BaSrCd$_{4}$P$_{4}$ (P4/mmm) was studied in ML-r2SCAN+rVV10, where its minimum lattice thermal conductivity equals 0.588 W/(m K).
Within ML-DFT-r2SCAN, Sc3Ru2Zn9 (Immm) (remark: probably metallic, and in good metals electrons carry most of the heat) is found to have a minimum lattice thermal conductivity of 0.89 W/(m K).